1. monolayer MoSSe (S side down) on As(01-12): ML-r2SCAN+rVV10 with HSE06 band edges (remark: this method failed a lab check) electron barrier height 0.28 eV
2. PdSe2 monolayer in contact with Ru(11-20): ML-r2SCAN+rVV10 with HSE06 band edges (remark: this method failed a lab check) electron barrier height 1.23 eV
3. arsenene monolayer in contact with Ir(110): ML-r2SCAN+rVV10 with HSE06 band edges (remark: this method failed a lab check) electron barrier height 0.93 eV
4. phosphorene monolayer in contact with Pd(111): ML-r2SCAN+rVV10 with HSE06 band edges (remark: this method failed a lab check) electron barrier height 0.50 eV
5. SnO monolayer in contact with Rh(111): ML-r2SCAN+rVV10 with HSE06 band edges (remark: this method failed a lab check) electron barrier height 1.81 eV
6. PdSe2 monolayer in contact with Ru(0001): ML-r2SCAN+rVV10 with HSE06 band edges (remark: this method failed a lab check) electron barrier height 1.07 eV
7. monolayer α-In2Se3 (octahedral In down) on Pb(111): ML-r2SCAN+rVV10 with HSE06 band edges (remark: this method failed a lab check) electron barrier height -0.53 eV
8. monolayer MoSSe (Se side down) on Mo(110): ML-r2SCAN+rVV10 with HSE06 band edges (remark: this method failed a lab check) electron barrier height 0.88 eV
9. monolayer SnO on Pd(110): ML-r2SCAN+rVV10 with HSE06 band edges (remark: this method failed a lab check) electron barrier height 2.19 eV
10. GeS monolayer in contact with Pt(100): ML-r2SCAN+rVV10 with HSE06 band edges (remark: this method failed a lab check) electron barrier height 0.97 eV
11. monolayer PdSe2 on Nb2CS2: ML-r2SCAN+rVV10 with HSE06 band edges (remark: this method failed a lab check) electron barrier height 1.73 eV
12. BiOBr monolayer in contact with Pd(110): ML-r2SCAN+rVV10 with HSE06 band edges (remark: this method failed a lab check) electron barrier height -0.22 eV
13. PbI2 monolayer in contact with Y(0001): ML-r2SCAN+rVV10 with HSE06 band edges (remark: this method failed a lab check) electron barrier height 1.20 eV
14. GaTe monolayer in contact with HfTe2: ML-r2SCAN+rVV10 with HSE06 band edges (remark: this method failed a lab check) electron barrier height 1.28 eV
15. α-In2Se3 monolayer (octahedral In down) in contact with Re(10-10): ML-r2SCAN+rVV10 with HSE06 band edges (remark: this method failed a lab check) electron barrier height 0.06 eV
16. phosphorene monolayer in contact with Sn(101): ML-r2SCAN+rVV10 with HSE06 band edges (remark: this method failed a lab check) electron barrier height 0.46 eV
17. BiOI monolayer in contact with TaC(100): ML-r2SCAN+rVV10 with HSE06 band edges (remark: this method failed a lab check) electron barrier height -0.61 eV
18. GaTe monolayer in contact with Cu3Au(111): ML-r2SCAN+rVV10 with HSE06 band edges (remark: this method failed a lab check) electron barrier height 0.55 eV
19. SnSe monolayer in contact with Co(0001): ML-r2SCAN+rVV10 with HSE06 band edges (remark: this method failed a lab check) electron barrier height 0.72 eV
20. GaTe monolayer in contact with Ca2N: ML-r2SCAN+rVV10 with HSE06 band edges (remark: this method failed a lab check) electron barrier height 0.48 eV
21. monolayer TiS3 on VTe2: ML-r2SCAN+rVV10 with HSE06 band edges (remark: this method failed a lab check) electron barrier height 0.36 eV
22. HfSe2 monolayer in contact with Pd(110): ML-r2SCAN+rVV10 with HSE06 band edges (remark: this method failed a lab check) electron barrier height 0.40 eV
23. MoS2 monolayer in contact with RuAl(110): ML-r2SCAN+rVV10 with HSE06 band edges (remark: this method failed a lab check) electron barrier height 0.79 eV